Estimates, from a fitted model

For each compound: ML-estimated bulk modulus [GPa]; ML-estimated melting point [K]; ML-estimated formation enthalpy [eV/atom]
Bi4Rh, 47 696 -0.10
Ti2Al4C5, 190 2221 -0.51
titanium tritelluride, 41 1223 -0.64
Cd4Al9Ru13, 190 1894 -0.35
BiTe2Cl6, 17 533 -0.70
MnFeCoO4, 170 1646 -1.7
PrFe8Co2, 120 1438 -0.04
LuV6Ga6, 140 1609 -0.36
Tl4ZnCr2Sn2Se10, 30 974 -0.52
Pt2B, 250 1526 -0.21
NaLi6TaO6, 90 1416 -2.4
Sr2NiP2(H2O5)2, 70 1195 -2.2
Rb4Zn6P2Se11, 25 995 -0.9
V0.0323In0.5067Nb3S4, 110 1768 -1.1
GdAsO3, 110 1466 -2.7
Fe2.05Te0.95O4, 78 1311 -1.4